{"compound": "cubic SiC₂N₄ (111) on rhombohedral TlErS₂ (0001)", "method": "ML-r²SCAN+rVV10 with HSE06 band edges", "remark": "4f levels left out", "valence offset (film less substrate) [eV]": -2.11}
{"compound": "monoclinic RhAgLiF₅", "space_group": "C2/c", "method": "ML-DFT (r2SCAN)", "shear modulus [GPa]": 16.3}